Surrogate-model predictions

{"formula": "V (110)/Pd-terminated PdCoO2 (0001) (delafossite type) stack", "xc": "ML-predicted r2SCAN+rVV10", "remark": "this method has passed no lab check, and failed one on pairs that react", "work of separation [J/m²]": 6.6}
{"formula": "4H SiC (10-10) covered by PtAl (111)", "xc": "ML-predicted r2SCAN+rVV10", "remark": "this method failed a lab check: work of separation", "work of separation [J/m²]": 3.4}